Properties predicted by machine learning for real and hypothetical materials

| Formula | Symmetry | Case | Theory | Remark | Result |
|---|---|---|---|---|---|
| non-crystalline Ga–C–N–H (14 at.% Ga, 66 at.% C, 16 at.% N and 4 at.% H, density 2.925 g/cm³) | - | - | ML-r2SCAN+rVV10 | a learned potential made the glass | elastic modulus 411 GPa |
| CaNaI₃(0001) surface | R3̄ | - | ML-r2SCAN+rVV10 | - | ionization potential (IP) 7.14 eV |
| Re₄ZrN₈(202̄3) surface | P6₃/mmc | - | ML-RPBE | - | adsorption energy of atomic hydrogen at the GGA-RPBE level -1.01 eV |
| BeTe(110)/LaZn₅(112̄1) interface | - | - | ML-r2SCAN+rVV10 | this method failed a lab check | work of separation 1.10 J m⁻² |
| amorphous In68Sn22Co10 oxide | - | - | ML-r2SCAN meta-GGA | a learned potential made the glass | static relative permittivity 15.9 |
| C₄H₁₀BrNO | I4̄ | - | ML-r2SCAN+rVV10 | - | B0 14.7 GPa |
| Ag host with Pb solute at T = 400 K | - | - | ML-r2SCAN meta-GGA | - | grain boundary segregation free energy -0.34 eV |
| amorphous Sb12Ga15Te54Se19 | - | - | ML-r2SCAN+D3 | a learned potential made the glass | estimated energy gap excluding band tails 1.03 eV |
| VHf₄C₃S₂(112̄0) surface | P3̄m1 | - | ML-r2SCAN meta-GGA | - | electron work function 3.58 eV |
| CaBe₂O₁₀P₂ | C2/c | - | ML-r2SCAN meta-GGA | without LO-TO splitting | highest Γ-point phonon frequency 1409 1/cm |
| non-crystalline Ga–Si–Te (14 at.% Ga, 9 at.% Si and 77 at.% Te) | - | - | ML-r2SCAN+D3 | a learned potential made the glass | E_form -0.05 eV/atom |
| Bi₂O₂Se(101)/Rb₃AuO(110) | - | - | ML-r2SCAN+rVV10 with HSE06 band edges | - | valence band step from Rb₃AuO to Bi₂O₂Se -0.34 eV |
| RuPd3Ga4 | P4/mmm | - | ML-r2SCAN meta-GGA | - | plasma frequency ωp 5.66 eV |
| InTh₅As₄ | Cmcm | - | ML-r2SCAN meta-GGA | - | B0 96 GPa |
| AlMg₄C₂N | P3m1 | interstitial hydrogen atom (Hᵢ) | an ML model of the study of a defect (r2SCAN+rVV10, against HSE06's band edges) | further charges may be stable | E_form (mid-gap Fermi level, growth conditions favoring the defect) 0.29 eV |
| CuAgCo₄La₂(101̄2) surface | P3̄m1 | - | ML-r2SCAN meta-GGA | - | electron work function 3.29 eV |